Surrogate-model predictions

| Compound | Space group | System | Method | Remark | Result |
|---|---|---|---|---|---|
| cadmium telluride | - | Y<sub>Cd</sub>-Cd<sub>i</sub> | ML-DFT-HSE06 | shallow levels aren't counted | (3+/1+) level relative to the valence band maximum 1.06 eV |
| aluminum nitride | - | P<sub>N</sub>-Re<sub>Al</sub> | surrogate DFT-HSE06 | shallow levels aren't counted | (1+/0) level relative to the valence band maximum 3.3 eV |
| β-Ga2O3 | C2/m | Nb on Ga's site next to a vacancy of O | ML-predicted DFT-HSE06 | shallow levels aren't counted | (1+/0) level relative to the valence band maximum 3.42 eV |
| wurtzite GaN | P63mc | Fe on Ga's site next to Lu on Ga's site | ML-DFT-HSE06 | shallow levels aren't counted | (0/1-) level relative to the valence band maximum 2.69 eV |
| cubic carbon | Fd-3m | Mn<sub>i</sub>-Ni<sub>i</sub> | surrogate DFT-HSE06 | shallow levels aren't counted | (2+/1+) level relative to the valence band maximum 1.1 eV |
| monoclinic zirconia | P2<sub>1</sub>/c | C<sub>Zr</sub>-Ti<sub>Zr</sub> | surrogate DFT-HSE06 | shallow levels aren't counted | (2+/1+) level relative to the valence band maximum 0.52 eV |
| zinc-blende GeSi | - | B<sub>Ge</sub>-Li<sub>Si</sub>, ordered alloy phase | ML-predicted DFT-HSE06 | shallow levels aren't counted | (1-/2-) level relative to the valence band maximum 0.57 eV |
| h-boron nitride | P6<sub>3</sub>/mmc | Be<sub>B</sub>-Li<sub>B</sub> | ML-estimated DFT-HSE06 | shallow levels aren't counted | (0/1-) level relative to the valence band maximum 1.67 eV |